Estimates, from a fitted model

# ML-estimated hardness [GPa]
SiTaTiMoZr, 11.3
Zr₂Ni₂MgBi, 6.1
In₀.₈Sn₀.₂, 0.349
Y0.8Er0.2PPd, 5.9
Ni₃Au, 2.14
Ti₃NiAsO₆, 9.4
Ni₈Ga, 2.84
Ti₂.₃₃Cr₀.₆₇, 3.70
SrLaKS₃, 1.71
Y₆Rh₂₃, 4.32
ZrSnPt₂, 3.88
Ni0.4Fe0.4Ti0.08Cr0.12, 3.05
SrGe₆, 3.24
KNi, 0.93
Cu₀.₀₃As₁.₈₉P₀.₀₅Se₂.₉₄, 0.62
Zr3GeC2, 4.12
Zr0.85Ti0.15B2, 22.7
FeAsS₂, 2.52
Gd₆Ga₂₈Co₃Ni, 3.24
LaBr₂.₉₅I₀.₀₅, 0.77
Nb₂W₃, 5.2
Mo₀.₇₆Ru₀.₂₄, 6.4
Pt₀.₉Au₀.₁, 1.28
YFe₄B (P6/mmm), 8.4
Mn(RhO)₂, 6.4
Ti0.98Al0.02, 1.92
SnTbCuSe₃, 1.86
Ta₀.₆V₀.₄C, 33.2
Gd₂Y₃Ga₅O₁₅, 11.0
YIr₃Ca, 6.8
Ca₂O, 2.29
Co₃Te, 3.94